According to ML-r2SCAN, Na3PdGa3O8 [R-3m] has a vibrational free energy at 200 K of 56.6 meV/atom. At the ML-r2SCAN level, TlCuBi [P4/mnc] shows a vibrational free energy at 200 K of -39.9 meV/atom. At the ML-r²SCAN+rVV10 level, Ba15Ca2MgAsP13 [P2/c] shows a vibrational free energy at 200 K of -6.8 meV/atom. According to ML-r2SCAN, MgIn6Te6Se4 [Pmma] has a vibrational free energy at 200 K of -16.5 meV/atom. At the ML-r2SCAN level, CdZnY2O5 [C2] shows a vibrational free energy at 200 K of 41.0 meV/atom. At the ML-r²SCAN+rVV10 level, C36H29N3O8 [P1] shows a vibrational free energy at 200 K of 199.7 meV/atom. At the ML-r2SCAN level, Tl2In4GeSe8 [P21] shows a vibrational free energy at 200 K of -19.1 meV/atom. According to ML-r2SCAN, Tb4N2O3 [I41/amd] has a vibrational free energy at 200 K of 39.6 meV/atom. According to ML-r2SCAN, Ca4NF5 [Immm] has a vibrational free energy at 200 K of 35.7 meV/atom. According to ML-r²SCAN+rVV10, LaYPSe2F5 [I4/m] has a vibrational free energy at 200 K of 20.9 meV/atom. According to ML-r²SCAN+U, Cs2WBr4F2 [C2/m] has a vibrational free energy at 200 K of -15.5 meV/atom. According to ML-r2SCAN, La3ScBe2Ga12 [C222] has a vibrational free energy at 200 K of 6.0 meV/atom. At the ML-r2SCAN level, Er6Cd3C2Se2O12 [R3] shows a vibrational free energy at 200 K of 44.9 meV/atom. According to ML-r²SCAN+U, YSc7V4Ga4O24 [C2/m] has a vibrational free energy at 200 K of 62.3 meV/atom. According to ML-r²SCAN+U, TiMoP3O12 [P-3m1] has a vibrational free energy at 200 K of 84.3 meV/atom. According to ML-r2SCAN, Ra2YInO5 [Cmc21] has a vibrational free energy at 200 K of 25.8 meV/atom.